Compound & Method & Remark & Result \\
\hline
amorphous Ge30Si7As4Se30S29 & ML-r2SCAN+D3 & a learned potential made the glass & estimated bandgap without tail states 1.86 eV \\
amorphous Te38Ge36As18Se8 & ML-HSE06 hybrid DFT & a learned potential made the glass & estimated bandgap without tail states 1.36 eV \\
amorphous Te51Sb26Se12Si7Ga4 & ML-HSE06 hybrid DFT & a learned potential made the glass & estimated bandgap without tail states 1.50 eV \\
amorphous SiO2-Ta2O5-Al2O3 (molar ratio 90.1:8.2:1.6) & ML-HSE06 hybrid DFT & a learned potential made the glass & estimated band gap E_g including band-tail states 5.39 eV \\
amorphous Si0.64Sc0.28Al0.08O1.39N0.29 & ML-HSE06 hybrid DFT & a learned potential made the glass & estimated band gap E_g including band-tail states 4.58 eV \\
amorphous Ta2O5-Al2O3-La2O3 (molar ratio 47:30:23) & ML-HSE06 hybrid DFT & a learned potential made the glass & estimated band gap E_g including band-tail states 5.07 eV \\
amorphous Se78Sb12Si10 & ML-r2SCAN+D3 & a learned potential made the glass & estimated bandgap without tail states 1.45 eV \\
amorphous Sb32Se68 & ML-r2SCAN+D3 & a learned potential made the glass & estimated bandgap without tail states 1.05 eV \\
amorphous Mg0.81Y0.19O0.68N0.28 & ML-HSE06 hybrid DFT & a learned potential made the glass & estimated band gap E_g including band-tail states 2.98 eV \\
amorphous TiO2-SrO-Ta2O5 (molar ratio 49.2:41.5:9.3) & ML-r2SCAN meta-GGA & a learned potential made the glass & estimated band gap E_g including band-tail states 3.43 eV \\
amorphous Al2O3-La2O3 (molar ratio 56:44) & ML-HSE06 hybrid DFT & a learned potential made the glass & estimated band gap E_g including band-tail states 5.17 eV \\
amorphous TiO2-SiO2-Sc2O3 (molar ratio 63.3:25.6:11.1) & ML-r2SCAN meta-GGA & a learned potential made the glass & estimated band gap E_g including band-tail states 3.01 eV \\
amorphous Sc2O3-SiO2-Ta2O5 (molar ratio 30.8:49.6:19.5) & ML-r2SCAN meta-GGA & a learned potential made the glass & estimated band gap E_g including band-tail states 3.98 eV \\
amorphous Si37Mg34Y29 oxynitride with 23% N & ML-HSE06 hybrid DFT & a learned potential made the glass & estimated band gap E_g including band-tail states 4.21 eV \\
amorphous Sb23Si11S66 & ML-HSE06 hybrid DFT & a learned potential made the glass & estimated bandgap without tail states 2.65 eV \\
amorphous S59Sb26Si15 & ML-HSE06 hybrid DFT & a learned potential made the glass & estimated bandgap without tail states 2.59 eV \\